All results below come from a machine-learned surrogate that estimates what the named method would give; none is a calculation or measurement. Some random noise has been added.

In the surrogate r2SCAN description of the NbGe2/Si(111) interface with the Nb interstitial (remark: an idealized interface), the bulk-to-interface transfer energy (dopant energy at the best interface site minus that in the semiconductor) is -3.0 eV.
The predicted segregation energy per atom (most stable interface position minus a position inside the semiconductor) for the Ag_i defect at the interface between Au (fcc) and Ge(001) (remark: an idealized interface), using surrogate r2SCAN, is -2.28 eV.
What does surrogate r2SCAN give for the interfacial segregation energy (energy at the preferred interface site, taking the semiconductor interior as zero) of B at an interstitial site located at the SiGe(001)/Hf5Ge3 boundary (remark: an idealized interface)? about -3.7 eV.
In the case of the H_i defect at the boundary between Si(110) and a film of Re (remark: an idealized interface), the segregation energy per dopant atom from surrogate r2SCAN is -1.5 eV.
At the surrogate r2SCAN level, the dopant segregation energy for an interface between Mo and SiGe(001) containing substitutional Sb on the Si site (remark: an idealized interface) is -1.3 eV.
Property: interface segregation energy; system: S on the Si sublattice at an interface site in the Ti2In5/Si(111) stack (remark: an idealized interface); surrogate r2SCAN value: -2.1 eV.
The surrogate r2SCAN segregation energy (negative when the best interface site is more stable than a site inside the semiconductor) for a single S interstitial at an interface site in the amorphous Dy0.9Si0.1O1.55/SiGe(001) stack (remark: an idealized interface; a learned potential made the glass) is -2.69 eV.
System: W at an interstitial site in the interfacial region of Y5Ge3 (Mn5Si3 type)/Si(001) (remark: an idealized interface); functional: surrogate r2SCAN; energy of segregation (dopant at the optimal interface site minus dopant in the semiconductor): -2.24 eV.
Next is the Pt3Si/SiGe(001) interface with N on a host lattice site (remark: an idealized interface), where surrogate r2SCAN puts the interfacial segregation energy at -1.63 eV.
System: a substitutional Se atom at the buried interface of PtSn2-covered Si(001) (remark: an idealized interface); functional: surrogate r2SCAN; solute segregation energy (energy with the dopant at its preferred interface site less that with it in the semiconductor): about -1.9 eV.
Entry for substitutional Bi on the Si site at the ScB2/SiGe(001) interface (remark: an idealized interface): surrogate r2SCAN segregation energy (energy change on moving the dopant from inside the semiconductor to its most stable interface site) = about -0.8 eV.
